rhombohedral Be3Ge2Se6 (R-3c), (01-12) surface plane
functional: ML-r2SCAN
VBM depth below vacuum: 5.89 eV

Zr8Ta4Si7N (Pca21), (010) surface
functional: ML-r2SCAN
E_surf: 2.19 J/m2

orthorhombic ruthenium oxide (Ru3O8) (Cmcm)
functional: ML-r2SCAN+U
modulus of rigidity: 83 GPa

tetragonal titanium niobium nitride (Ti3NbN4) (I4/mmm), (114) surface plane
functional: ML-r2SCAN
WF: 2.83 eV

tetragonal lanthanum manganese phosphide (LaMn2P4) (I4/mmm)
functional: ML-r2SCAN
plasma energy ħω_p: 2.79 eV

tetragonal copper gallium oxide (Cu3GaO4) (I-42m), (103) surface plane
functional: ML-r2SCAN
E_surf: 0.90 J/m2

tetragonal strontium silver chromium fluoride (SrAgCrF6) (P4_2nm)
functional: ML-r2SCAN
effective mass (holes): 15.5 m₀

LiRh(CO3)2 (R-3), neutral O vacancy, O-rich
functional: ML-r2SCAN
defect formation energy: 4.23 eV

largely disordered Ni3Hf on amorphous ZrO2 with 2 O/nm² between them
functional: ML-r2SCAN
remark: a learned potential made the glass; this method failed a lab check
eWF: 3.82 eV

CdZnTe2 (Cm), N on Te's site
functional: ML-r2SCAN+rVV10 with HSE06 band edges
remark: further charges may be stable
acceptor ionization energy (0/−): 0.05 eV

amorphous Ge46Se21S33
functional: ML-r2SCAN+rVV10
remark: a learned potential made the glass
density: 3.97 g/cc

amorphous Nb35Si4Te23S38
functional: ML-r2SCAN+rVV10
remark: a learned potential made the glass
E-modulus: 47.6 GPa

CuZn(110) on MoSi2(101) (molybdenum disilicide structure)
functional: ML-r2SCAN+rVV10
remark: this method failed a lab check
work of separation: 2.95 J/m2

rhombohedral Cr3Ga2 intermetallic (R-3m)
functional: ML-r2SCAN, quasi-harmonic to first order
direction-averaged linear expansion coefficient α_L(300 K) computed with the r2SCAN functional: 16.5 ppm/K

ZnGaAsS (R3m), Li on Zn's site
functional: ML-DD-RSH-CAM
remark: further charges may be stable
acceptor ionization energy (0/−): 0.04 eV

NiV6O15 (P-1)
functional: ML-HSE06
predicted bandgap: 1.56 eV